Estimated by a model fitted to DFT

[ML-predicted r2SCAN+rVV10] cubic BaO(100) deposited on orthorhombic Sr₃As₄(110): work of interfacial separation = 0.54 J m-2
[ML-predicted r2SCAN+rVV10] P6/mmm YSi2(10-10) on P-4m2 InGaSb2(001) [zincblende (100)] (remark: this method failed a lab check: work of separation): work of interfacial separation = 0.84 J m-2
[ML-predicted r2SCAN+rVV10] trigonal IrGe₄(101̄1) deposited on cubic BaS(100) (remark: this method failed a lab check: work of separation): work of interfacial separation = 0.72 J m-2
[ML-predicted r2SCAN+rVV10] Pmmn Ag3Sn(001) on P-6m2 TaN(10-10): work of interfacial separation = 1.06 J m-2